ML estimates (not first-principles results):

Crystal & Space group & Case & Theory & Remark & Result \\
\hline
B2H5AgN2O5 & P21 & - & ML-r2SCAN+rVV10 & - & m$_h$* 4.4 mₑ \\
Ba3Ga2C12 & P-6m2 & (0001) surface & ML-r2SCAN & - & r²SCAN ΔE$_{ads}$(H) 0.01 eV \\
InLa$_3$N & #194 & - & ML-r2SCAN+rVV10 & - & B$_0$ 59 GPa \\
Gd$_3$Si$_5$/GaP(001) interface & - & - & ML-r2SCAN & - & specific interface energy γ$_i$ -0.07 J/m2 \\
Ba$_3$Ca/SiO$_2$ gate stack & - & - & ML-r2SCAN & a learned potential made the glass; this method failed a lab check & effective work function 2.84 eV \\
Sc$_2$AuAgO$_4$ & #57 & - & ML-TASK & - & estimated electronic band gap 2.84 eV \\
SrAcSi4N7 & P63mc & (11-24) surface, from the bulk band edges & ML-HSE06 & - & ionization potential (IP) 5.45 eV \\
Ga$_{16}$Ag$_{15}$NaSe$_{24}$Te$_8$ & #1 & (112) slab & ML-r2SCAN & - & surface energy 0.36 J/m2 \\